Estimated by a model fitted to DFT

formula & method & remark & work of separation W_sep [J m-2] \\
\hline
WC (101̄0) on CuAu₃ (100) & ML-r²SCAN+rVV10 & - & 3.4 \\
I4/mcm W5Si3(101) on P42/mnm MoO2(101) & ML-r²SCAN+rVV10 & - & 3.2 \\
PdAs₂ (110) on KBiS₂ (101̄4) & ML-r²SCAN+rVV10 & this method failed a lab check: work of separation & 0.6 \\
Mg (0001) in contact with Ti₂N (110) & ML-r²SCAN+rVV10 & this method has passed no lab check, and failed one on pairs that react & 2.2 \\
tetragonal MoO₂ (001) on ferroelectric orthorhombic ZrO₂ (110) & ML-r²SCAN+rVV10 & this method failed a lab check: work of separation & 2.4 \\
SrSn (010) on MgB₂ (0001) & ML-r²SCAN+rVV10 & - & 2 \\
Fd-3m LuIr2(100) on Cmc21 Ge2ON2(110) & ML-r²SCAN+rVV10 & this method failed a lab check: work of separation & 3.8 \\
CoPt (101) on Ni₃C (101̄4) & ML-r²SCAN+rVV10 & - & 3.9 \\
NbP (001) on YPt₃ (100) & ML-r²SCAN+rVV10 & - & 5.1 \\
SrTiN₂ (001) on LaRhO₃ (001) & ML-r²SCAN+rVV10 & - & 1.3 \\
Ag (100) on NbP (101) & ML-r²SCAN+rVV10 & - & 2.2 \\
R-3m Bi(01-12) on P42/mnm GeO2(100) & ML-r²SCAN+rVV10 & this method failed a lab check: work of separation & 0.3 \\
Bi₃Se₄ (0001) on Bi₂Se₃ (0001) & ML-r²SCAN+rVV10 & this method failed a lab check: work of separation & 0.3 \\
VTc (110) on AgGaS₂ (101) & ML-r²SCAN+rVV10 & this method failed a lab check: work of separation & 2.5 \\
Ti₃InN (110) on Mo₅Si₃ (110) & ML-r²SCAN+rVV10 & - & 4.2 \\
Pnma TiSi(001) on Im-3m Ta(100) & ML-r²SCAN+rVV10 & - & 4.2 \\
LaCu₂ (101̄1) on Pm (0001) & ML-r²SCAN+rVV10 & - & 2.2 \\
Al (111) in contact with Nb₂C (011̄2) & ML-r²SCAN+rVV10 & this method has passed no lab check, and failed one on pairs that react & 3.3 \\
Fd-3m LuIr2(110) on P6/mmm TiB2(0001) & ML-r²SCAN+rVV10 & - & 5.9 \\
P4/mbm RbAlF4(100) on I41/amd CaCrO4(110) & ML-r²SCAN+rVV10 & - & 0.6 \\
Ti (101̄1) on Nb₃Ge (100) & ML-r²SCAN+rVV10 & - & 4.3 \\
AuSn (101̄1) on NdZn (111) & ML-r²SCAN+rVV10 & - & 2.6 \\
HfPdSn (100) on cubic GaN (100) & ML-r²SCAN+rVV10 & - & 4 \\
hexagonal MoTe₂ (0001) on OsP₂ (010) & ML-r²SCAN+rVV10 & - & 0.4 \\
MoB₂ (101̄4) on Pd₇Se₂ (001) & ML-r²SCAN+rVV10 & - & 2.8 \\
Ba (110) in contact with V₂C (110) & ML-r²SCAN+rVV10 & this method has passed no lab check, and failed one on pairs that react & 2 \\
TaB₂ (101̄2) on Ta₃Al₂C (100) & ML-r²SCAN+rVV10 & - & 4.4 \\
AgTaF₆ (001) on Bi₂MgO₆ (100) & ML-r²SCAN+rVV10 & - & 0.8 \\
PtSi (100) on InGa₃N₄ (010) [wurtzite (11-20)] & ML-r²SCAN+rVV10 & this method failed a lab check: work of separation & 2.5 \\
Cmcm BaPd(010) on Fm-3m KCl(100) & ML-r²SCAN+rVV10 & this method failed a lab check: work of separation & 0.5 \\
hexagonal NbN (101̄0) on cubic CdS (100) & ML-r²SCAN+rVV10 & this method failed a lab check: work of separation & 0.6 \\
SiTe₂ (011̄1) on LaOS (110) & ML-r²SCAN+rVV10 & this method failed a lab check: work of separation & 0.5 \\